Estimates, from a fitted model

For each compound: ML-estimated electron affinity EA [eV]; ML-estimated Debye temperature [K]; ML-estimated band gap [eV]; ML-estimated enthalpy of formation [eV/at.]
CH6NZrCl3 | 3.15, 250, 3.8, -0.9
Ba3 Si1 Te5 | 2.71, 154, 1.8, -1.4
Cu2AgPSe4 | 4.32, 220, 1.4, -0.20
BaCo2GeO4 | 2.37, 363, 2.2, -1.9
CH5N2InI3 | 3.64, 142, 2.1, -0.35
Zn0.91Sn1.09N2 | 4.67, 442, 1.3, -0.14
Ga2S2.85O0.15 (R-3c) | 4.20, 309, 3.0, -1.0
GeH6CBr3N | 3.25, 175, 2.8, -0.43